crystal  space group  system  method  remark  result
InGaAs (12.5% In)/In₀.₈₇₅Ga₀.₁₂₅As₀.₀₆₂₅P₀.₉₃₇₅ grown on GaAs₀.₈₁₂₅Sb₀.₁₈₇₅(001)  -  -  ML-HSE06 + spin-orbit coupling  this method failed a lab check  valence band offset E_v(In₀.₁₂₅Ga₀.₈₇₅As) − E_v(In₀.₈₇₅Ga₀.₁₂₅As₀.₀₆₂₅P₀.₉₃₇₅) 0.36 eV
ZnIn₂SeTe₃  #1  T = 300 K  ML-r²SCAN+rVV10  -  κ_L (isotopically pure) 4.1 W/m-K
film of crystalline Ta₃HfC₄ on a-ZrO₂, interfacial oxygen 7 nm⁻²  -  -  ML-r2SCAN  a learned potential made the glass; this method failed a lab check  eWF 3.72 eV
amorphous Te64Nb36 oxide  -  -  ML-r2SCAN  a learned potential made the glass  DC dielectric constant 26.1
tetragonal BaCu₂O₂(100) grown on tetragonal zirconia(001)  -  -  ML-r²SCAN+rVV10 with HSE06 band edges  -  valence band offset E_v(BaCu₂O₂) − E_v(ZrO₂) 3.10 eV
Li2GeMoO6  R3  -  ML-r²SCAN+U  -  modulus of elasticity in shear 64 GPa
AlAsSb (43.75% Sb)/In₀.₈₁₂₅Al₀.₁₈₇₅As₀.₁₂₅P₀.₈₇₅ grown on InP(001)  -  -  ML-HSE06 + spin-orbit coupling  this method failed a lab check  valence band offset E_v(AlAs₀.₅₆₂₅Sb₀.₄₃₇₅) − E_v(In₀.₈₁₂₅Al₀.₁₈₇₅As₀.₁₂₅P₀.₈₇₅) 0.40 eV
amorphous Si64La21Mg15 oxynitride with 55% N  -  -  ML-r2SCAN  a learned potential made the glass  DC dielectric constant 12.6
CsH₃PO₃F  #164  -  ML-HSE06  -  estimated band gap 7.85 eV
potassium selenide K₂Se₃  #139  -  ML-r2SCAN  -  hole mass 1.76 m_0
AlAsSb (31.25% Sb)/In₀.₆₂₅Al₀.₁₂₅Ga₀.₂₅As grown on InAs₀.₆₈₇₅P₀.₃₁₂₅(001)  -  -  ML-HSE06 + spin-orbit coupling  this method failed a lab check  valence band offset E_v(AlAs₀.₆₈₇₅Sb₀.₃₁₂₅) − E_v(In₀.₆₂₅Al₀.₁₂₅Ga₀.₂₅As) -0.03 eV
hafnium niobium boride HfNb₅B₆  #12  (201)-oriented surface  ML-r2SCAN  -  ΔE_ads(H₂O) at the r²SCAN level -1.08 eV
NiPt4S5  P42/mmc  neutral S vacancy, S-rich  ML-r2SCAN  -  E_form 3.47 eV
Se3Ru4  I4/mmm  -  ML-r2SCAN  -  formation enthalpy -0.06 eV atom⁻¹
lanthanum yttrium oxide LaYO₃  #74  -  ML-GW (G₀W₀@r²SCAN)  -  estimated band gap 6.22 eV
Sc9Ru6Te2  P4mm  -  ML-r2SCAN  -  intraband plasma frequency 2.83 eV
Ca3AlP3  Pnma  La on P's site  ML-r²SCAN with HSE06 band edges  further charges may be stable  (+/0) level relative to the valence band maximum 0.98 eV
TiGe₇O₁₆  #65  interstitial titanium diffusion, ion charge: 2, path: the easiest  ML-HSE06 on a learned potential's paths  -  diffusion barrier 1.82 eV
yttrium vanadium sulfide YVS₄  #141  -  ML-r2SCAN  -  ion-clamped dielectric constant (r²SCAN) 7.22
sodium tantalate/sodium antimonate grown on GdScO₃(001)  -  -  an ML model of a dielectric-dependent hybrid + spin-orbit coupling  this method failed a lab check  valence band offset E_v(NaTaO₃) − E_v(NaSbO₃) 0.40 eV
Ti5Se8  F-43m  -  ML-r2SCAN  -  formation enthalpy -1.32 eV atom⁻¹
Ti₂O₃F₂  #2  T = 300 K  ML-r2SCAN  -  κ_L (isotopically pure) 5.1 W/m-K
Li₇LaNdIO₁₀  #148  -  ML-GW (G₀W₀@HSE06)  4f levels left out  estimated band gap 5.67 eV
CuAs₂S₆  #15  -  ML-r2SCAN  -  B_0 20.6 GPa
TlPaO₂(CO₃)  #194  -  ML-r2SCAN  -  effective mass of electrons 22.4 m_0
amorphous Al58Hf42 oxynitride with 13% N  -  -  ML-r²SCAN+rVV10  a learned potential made the glass  density 6.40 g/cc
Gd2Nb6Cr2GeSe13  P63/mmc  -  ML-r2SCAN  -  estimated band gap 0.00 eV
CsSiB₂O₅  #1  -  ML-r2SCAN  -  average linear thermal expansivity at T = 300 K 11.2 10⁻⁶/K
Zn₂Be₃Ge₅N₁₀  #5  -  ML-r2SCAN  -  estimated band gap 3.06 eV
a-CaO deposited on 4H-SiC  -  -  ML-r²SCAN with hybrid band edges  a learned potential made the glass; this method failed a lab check  conduction band offset E_c(CaO) − E_c(4H-SiC) -0.60 eV
bismuth rhodium oxide BiRhO₃  #11  -  ML-HSE06  -  estimated band gap 2.01 eV
silver magnesium indium selenide AgMg₂InSe₄  #8  Pd_In defect  ML-r²SCAN+rVV10 with HSE06 band edges  further charges may be stable  (0/-) level relative to the valence band maximum 0.66 eV